Task: estimate the ML-HSE06 hybrid DFT result for N on Se's site in Cu2ZnGeSe2S2 in Pmn21 (remark: further charges may be stable).
Answer: transition level above valence band (0/-1) 0.2 eV

Q: What does ML-DD-RSH-CAM give for Li on Mn's site in Co2Mn4O9 in P-3c1 (remark: further charges may be stable)?
A: The transition level above valence band (0/-1) is 0.5 eV.

Q: What does ML-HSE06 hybrid DFT give for substitutional H on the S site in orthorhombic KCuGeS₃ in P222₁ (remark: further charges may be stable)?
A: The transition level above valence band (0/-1) is 1.2 eV.

Q: What does ML-r2SCAN with HSE06 band edges give for substitutional B on the P site in cubic IrP₃ in Im3̄ (remark: further charges may be stable)?
A: The transition level above valence band (0/-1) is 0.0 eV.

Task: estimate the ML-r2SCAN+rVV10 with HSE06 band edges result for substitutional Cr on the Te site in tetragonal LiInTe₂ in P4̄m2 (remark: further charges may be stable).
Answer: transition level above valence band (0/-1) 1.2 eV

Q: What does ML-r2SCAN with HSE06 band edges give for substitutional N on the O site in trigonal BaGeTeO₆ in P312 (remark: further charges may be stable)?
A: The transition level above valence band (0/-1) is 3.0 eV.

Task: estimate the ML-DD-RSH-CAM result for substitutional Li on the Zn site in monoclinic Zn₃TeS₂ in Cc (remark: further charges may be stable).
Answer: transition level above valence band (0/-1) 0.2 eV

Task: estimate the ML-DD-RSH-CAM result for a H-site vacancy in monoclinic SrAl₂H₈ in C2/m (remark: further charges may be stable).
Answer: transition level above valence band (0/-1) 4.9 eV

Q: What does ML-r2SCAN with HSE06 band edges give for Si on V's site in Sr2BiV3O11 in P-1 (remark: further charges may be stable)?
A: The transition level above valence band (0/-1) is 1.2 eV.

Q: What does ML-DD-RSH-CAM give for an O interstitial in orthorhombic SrCO₃ in Pmmn (remark: further charges may be stable)?
A: The transition level above valence band (0/-1) is 4.0 eV.

Q: What does ML-r2SCAN with HSE06 band edges give for an O interstitial in sillenite Bi₁₂SiO₂₀ (remark: further charges may be stable)?
A: The transition level above valence band (0/-1) is 1.5 eV.

Task: estimate the ML-HSE06 hybrid DFT result for N on Te's site in KCu3Te2 in C2/m (remark: further charges may be stable).
Answer: transition level above valence band (0/-1) 0.1 eV

Q: What does ML-DD-RSH-CAM give for substitutional Co on the Ga site in hexagonal GaN in P6₃mc (remark: further charges may be stable)?
A: The transition level above valence band (0/-1) is 1.8 eV.

Task: estimate the ML-r2SCAN with HSE06 band edges result for an O interstitial in tetragonal BaCrO₄ in I4₁/a (remark: further charges may be stable).
Answer: transition level above valence band (0/-1) 3.0 eV

Q: What does ML-r2SCAN with HSE06 band edges give for H on S's site in IrSiS in P21/c (remark: further charges may be stable)?
A: The transition level above valence band (0/-1) is 1.1 eV.

Task: estimate the ML-HSE06 hybrid DFT result for substitutional Ge on the B site in rhombohedral Ba₇Zr(BO₃)₆ in R3̄ (remark: further charges may be stable).
Answer: transition level above valence band (0/-1) 3.2 eV

Q: What does ML-HSE06 hybrid DFT give for substitutional C on the As site in hexagonal LiBaAs in P6̄m2 (remark: further charges may be stable)?
A: The transition level above valence band (0/-1) is 0.9 eV.

Q: What does ML-r2SCAN with HSE06 band edges give for substitutional Li on the Zn site in trirutile ZnSb₂O₆ (remark: further charges may be stable)?
A: The transition level above valence band (0/-1) is 0.6 eV.

Task: estimate the ML-r2SCAN with HSE06 band edges result for substitutional Li on the Sr site in cubic Sr₆ZrO₈ in Fm3̄m (remark: further charges may be stable).
Answer: transition level above valence band (0/-1) 1.1 eV

Task: estimate the ML-DD-RSH-CAM result for substitutional Cr on the Ga site in monoclinic GaAl₃N₄ in Cm (remark: further charges may be stable).
Answer: transition level above valence band (0/-1) 4.0 eV

Task: estimate the ML-r2SCAN+rVV10 with HSE06 band edges result for substitutional C on the Sb site in monoclinic CsSb₂ in C2/m (remark: further charges may be stable).
Answer: transition level above valence band (0/-1) 0.5 eV

Q: What does ML-r2SCAN with HSE06 band edges give for Mn on C's site in Be2C in Fm-3m (remark: further charges may be stable)?
A: The transition level above valence band (0/-1) is 1.5 eV.

Task: estimate the ML-HSE06 hybrid DFT result for Li on Zn's site in ZnBeGe2N4 in I-4 (remark: further charges may be stable).
Answer: transition level above valence band (0/-1) 0.5 eV

Q: What does ML-r2SCAN+rVV10 with HSE06 band edges give for substitutional Mg on the Cu site in orthorhombic KCuSe in Pnma (remark: further charges may be stable)?
A: The transition level above valence band (0/-1) is 2.6 eV.

Task: estimate the ML-r2SCAN with HSE06 band edges result for substitutional Al on the Ge site in orthorhombic Ag₂GeS₃ in Cmc2₁ (remark: further charges may be stable).
Answer: transition level above valence band (0/-1) 0.2 eV

Q: What does ML-HSE06 hybrid DFT give for Nb on Zr's site in Hf7ZrO16 in P-1 (remark: further charges may be stable)?
A: The transition level above valence band (0/-1) is 4.3 eV.

Task: estimate the ML-HSE06 hybrid DFT result for Ga on the Ti site in monoclinic BaGa₂Ti₂O₈ in C2/c (remark: further charges may be stable).
Answer: transition level above valence band (0/-1) 1.4 eV

Q: What does ML-HSE06 hybrid DFT give for I on Te's site in ZnAlSbTe in R3m (remark: further charges may be stable)?
A: The transition level above valence band (0/-1) is 1.9 eV.

Task: estimate the ML-r2SCAN with HSE06 band edges result for a Cu-site vacancy in orthorhombic CsBi₂CuS₄ in Cmc2₁ (remark: further charges may be stable).
Answer: transition level above valence band (0/-1) 0.1 eV

Task: estimate the ML-r2SCAN with HSE06 band edges result for Sb on Se's site in CuAlGeSe4 in I-4 (remark: further charges may be stable).
Answer: transition level above valence band (0/-1) 1.2 eV

Task: estimate the ML-HSE06 hybrid DFT result for substitutional Dy on the Ac site in cubic Ac₂O₃ in Ia3̄ (remark: further charges may be stable; 4f levels left out).
Answer: transition level above valence band (0/-1) 4.6 eV

Q: What does ML-HSE06 hybrid DFT give for substitutional C on the P site in monoclinic Cd₂Sn₂AsP₃ in C2 (remark: further charges may be stable)?
A: The transition level above valence band (0/-1) is 0.0 eV.